Rb2Al6TeAs4S3 in Cc by ML-HSE06 => estimated band gap 2.57 eV